Machine-learning estimates, not calculations

Task: estimate the ML-estimated r2SCAN+rVV10 result for LaSe (100) [Fm-3m] grown on CuInSe$_2$ (110) [I-42d] (remark: this method failed a lab check: work of separation).
Answer: work of separation 1.24 J/m2

Task: estimate the ML-estimated r2SCAN+rVV10 result for Zr (10-11) [P6$_3$/mmc] grown on Os (0001) [P6$_3$/mmc].
Answer: work of separation 5.15 J/m2

Q: What does ML-estimated r2SCAN+rVV10 give for Pnma Pt2Ge3(100) on Pbam Ru5Si3(010)?
A: The work of separation is 3.44 J/m2.

Task: estimate the ML-estimated r2SCAN+rVV10 result for Fd-3m NdMg2(111) on Fm-3m Rh(111).
Answer: work of separation 3.86 J/m2

Task: estimate the ML-estimated r2SCAN+rVV10 result for NiMnSb (100) [F-43m] grown on IrO$_2$ (100) [P4$_2$/mnm].
Answer: work of separation 3.36 J/m2

Q: What does ML-estimated r2SCAN+rVV10 give for HfO$_2$ (10-1) [P2$_1$/c] grown on SrZn$_2$As$_2$ (10-11) [P-3m1]?
A: The work of separation is 0.99 J/m2.

Q: What does ML-estimated r2SCAN+rVV10 give for Zr$_3$Ge (100) [P4$_2$/n] grown on MoS$_2$ (0001) [P6$_3$/mmc] (remark: this method failed a lab check: work of separation)?
A: The work of separation is 1.66 J/m2.

Task: estimate the ML-estimated r2SCAN+rVV10 result for the Ba (110)/LaGaO$_3$ (120) interface (remark: this method failed a lab check: a work of adhesion's change between two substrates).
Answer: work of separation 1.59 J/m2

Q: What does ML-estimated r2SCAN+rVV10 give for Ag(111) on VSi-ended V3Si(001) (A15 structure) (remark: this method has passed no lab check, and failed one on pairs that react)?
A: The work of separation is 2.61 J/m2.

Task: estimate the ML-estimated r2SCAN+rVV10 result for Sr$_2$SnS$_4$ (010) [Ama2] grown on Na$_2$Te (110) [Fm-3m].
Answer: work of separation 0.61 J/m2

Task: estimate the ML-estimated r2SCAN+rVV10 result for YPd$_3$ (111) [Pm-3m] grown on CaMg$_2$As$_2$ (0001) [P-3m1] (remark: this method failed a lab check: work of separation).
Answer: work of separation 1.56 J/m2

Q: What does ML-estimated r2SCAN+rVV10 give for CuAu$_3$ (111) [Pm-3m] grown on MgWO$_4$ (110) [P2/c] (remark: this method failed a lab check: work of separation)?
A: The work of separation is 0.61 J/m2.

Task: estimate the ML-estimated r2SCAN+rVV10 result for TmTl (100) [Pm-3m] grown on Ta$_5$N$_6$ (0001) [P6$_3$/mcm].
Answer: work of separation 2.86 J/m2

Task: estimate the ML-estimated r2SCAN+rVV10 result for I4/m Ti5Se4(110) on P21/c Bi2O3(010) (remark: this method failed a lab check: work of separation).
Answer: work of separation 0.95 J/m2

Task: estimate the ML-estimated r2SCAN+rVV10 result for ZnS (10-10) [P6$_3$mc] [4H polytype] grown on Bi$_2$O$_2$Se (101) [I4/mmm].
Answer: work of separation 0.65 J/m2

Q: What does ML-estimated r2SCAN+rVV10 give for Pt(001) on NiSi2(111) (fluorite structure) (remark: this method has passed no lab check, and failed one on pairs that react)?
A: The work of separation is 4.39 J/m2.